Properties predicted by machine learning for possibly hypothetical materials (not calculations):

Calculations on Ac3TbHoNp3In2O21 (space group #160) with ML-DFT-PBEsol yield a static dielectric constant of 19.2.